Estimates, from a fitted model

ML-estimated lattice thermal conductivity [W/(m K)]:
Nb0.2Hf0.6CoSb: 3.5
BaTl2Te2: 0.77
Na2AgBi: 0.75
NbGaS2: 6.1
Si2TeH6: 3.0
MgCu0.85PAu0.15: 1.7
RuAg2Se (#204): 0.8
NbPb3: 1.4
Au8BiSn2: 0.55
Na8HfAs4 (Fd-3m): 1.0
Li4Ba3Si4: 1.7
Sb2Ge2S5: 1.2
Sr0.94Fe3.96Os0.04Sb12.08: 1.7
CaB2Se4: 1.9
Cs2Sb4Se7: 0.56
ZrCo0.83Ir0.17Sb: 10